# ML estimates

When interstitial H in V2O5 (space group Pmmn) is calculated with ML-r²SCAN+rVV10 with HSE06 band edges (remark: further charges may be stable), the transition level ε(+/0) measured down from the CBM is 0.9 eV. When Sr3WO6 (tristrontium tungstate) (space group C2/m) is calculated with ML-r²SCAN + SOC, the CB spin splitting is 0 meV. When CoTlTe4 (space group C2/m) is calculated with ML-r²SCAN+rVV10, the predicted band gap in the presence of spin-orbit coupling is 0.0 eV. We ran ML-r2SCAN on Ba3SrZn (space group Pm-3m) and found that its reflectivity at 650 nm is 65 %. When Ti3Ni2Ru (space group P4/mmm) is calculated with ML-r2SCAN, the lowest volume plasmon energy E_p is 14 eV. We ran ML-r2SCAN on CaMgCuGa (space group C2/m) and found that its imaginary part of the dielectric constant due to interband transitions at 3 eV is 9. We ran ML-r2SCAN on LaCoSi3 (space group I4mm) and found that its lowest volume plasmon energy E_p is 16 eV. When CaSb2F10 (space group Pc) is calculated with ML-r²SCAN+U shifted to the HSE06 gap, the n at 589 nm is 1.5. When MnCuV4O12 (space group C2) is calculated with ML-r²SCAN+U, the VB1–VB2 splitting in the spin channel of the VBM is 0.29 eV. When Zr2Rh on β-Ga2O3(010) is calculated with ML-r²SCAN with HSE06 band edges (remark: this method failed a lab check), the p-type barrier height is 4.1 eV. When ordered GaTe0.5Se0.5 (space group P6_3mc) is calculated with ML-r²SCAN+rVV10 and r²SCAN, the highest shear-mode piezoelectric charge coefficient is 2.1 pC/N. When Y2Li2SeS3 (space group Cm) is calculated with ML-HSE06, the double refraction is 0.09. When AlFeAgF8 (space group P-1) is calculated with ML-r²SCAN+U, the predicted rate of change of the minimum vertical gap with the natural logarithm of volume is -0.1 eV. We ran ML-r2SCAN on Y3Mg5GaIr5 (space group Cm) and found that its reflectivity at 650 nm is 59 %. When Ba2Ca8Cu2Pd2Pt5 (space group R-3m) is calculated with ML-r2SCAN, the ħω_p,min is 2.3 eV. When Sc6Al3SiAgPt6 (space group Cm) is calculated with ML-r2SCAN, the VLT (10 nm film) is 27 %.